Values estimated by a neural network for known or invented materials.

When RbNaNbOF5 (Pna21) is calculated with ML-DFT-r2SCAN, the total (electronic + ionic) dielectric constant is 6.14.
When the (10-10) hexagonal Hf3GeN2 surface (P6_3/mmc, hexagonal) is calculated with ML-DFT-r2SCAN, the work function φ is 2.98 eV.
When In as a dilute alloying solute in cubic Ir (iridium) (Fm-3m, cubic) is calculated with ML-DFT-r2SCAN, the solution energy relative to the elemental solute is 0.51 eV.
We ran ML-r²SCAN+rVV10 with HSE06 band edges on the hexagonal ZnO (10-10)/tetragonal Sr3SiO5 (101) heterointerface and found that its valence band lineup (film measured from the substrate) is -0.10 eV.
When tetragonal Cu2ZnSiTe4 (I-42m, tetragonal) is calculated with ML-HSEsol (remark: without LO-TO splitting), the maximum zone-center phonon frequency (no LO-TO splitting) is 363 1/cm.
When Li2HfZrNi2Si2 (P-4m2) is calculated with ML-DFT-r2SCAN, the modulus of rigidity (G) is 84 GPa.
When the In0.375Ga0.625As0.75P0.25/GaAs0.6875Sb0.3125 interface on a (001) AlAs substrate is calculated with ML-HSE06 + spin-orbit coupling (remark: this method failed a lab check), the valence band lineup (first layer measured from the second layer) is -0.45 eV.
We ran ML-DFT-r2SCAN on non-crystalline Si-B-O-N (cation ratio Si:B = 66:34, N/(N+O) = 0.28) (remark: a learned potential made the glass) and found that its static dielectric constant is 4.51.
When the (110) tetragonal ZnPb3Bi surface (P4_2/mnm, tetragonal) is calculated with ML-RPBE, the E_ads(H) from RPBE is 0.38 eV.
When rhombohedral Hf3Ag3Ge3B3Sb8 (R3m, rhombohedral) is calculated with ML-DFT-r2SCAN, the electrical resistivity at 300 K is 40.3 μΩ cm.
When a TaIr3 contact to 3C-SiC (110) is calculated with ML-DFT-r2SCAN, the interfacial energy γ is 2.36 J m⁻².
We ran ML-DFT-r2SCAN on tetragonal Hf2Ag3 (P4/nmm, tetragonal) and found that its K0 is 125 GPa.
When Na2CeY3BeTe8 (P-1) is calculated with ML-r²SCAN+rVV10, the ΔEf is -1.42 eV atom⁻¹.
We ran ML-r²SCAN with HSE06 band edges on Sn on Sb's site in BaSbO2Cl (Cmcm) (remark: further charges may be stable) and found that its acceptor level (0/1−) above Ev is 1.48 eV.
When the InP0.625Sb0.375/Hg0.375Cd0.625S0.25Te0.75 interface on a (001) CdTe substrate is calculated with ML-HSE06 + spin-orbit coupling (remark: this method failed a lab check), the valence band lineup (first layer measured from the second layer) is 0.31 eV.
We ran ML-r²SCAN+rVV10 with HSE06 band edges on the TiS2/ML Bi2Te3 junction (remark: this method failed a lab check) and found that its Schottky barrier to the conduction band is 0.45 eV.
We ran ML-r²SCAN with HSE06 band edges on ErPt3 on GaN(000-1) (remark: this method failed a lab check; 4f levels left out) and found that its Schottky barrier to the conduction band is 1.50 eV.
We ran ML-DFT-r2SCAN on Ba7Ca2In4Mo2O24 (P-1) and found that its total (electronic + ionic) dielectric constant is 33.7.
When monoclinic Cs6Rb4W5I20Cl10 (C2/m, monoclinic) is calculated with ML-r²SCAN+U, the hole effective mass mp* is 4.0 m0.
When cubic LiMgAlP2 (F-43m, cubic) is calculated with ML-DFT-HSE06, the predicted energy gap is 2.05 eV.
We ran ML-r²SCAN with HSE06 band edges on a TiSe contact to 4H-SiC (0001) (remark: this method failed a lab check) and found that its Schottky barrier to the conduction band is 0.75 eV.
We ran ML-DFT-r2SCAN on Ga as a dilute alloying solute in fcc tantalum metal and found that its solution energy relative to the elemental solute is -0.43 eV.
When monoclinic BaZnSi2O6 (C2/c, monoclinic) is calculated with ML-DFT-HSE06, the predicted energy gap is 5.90 eV.
We ran ML-DFT-r2SCAN on monoclinic Rb3Cs2ReO6 (C2/m, monoclinic) and found that its hole effective mass mp* is 7.5 m0.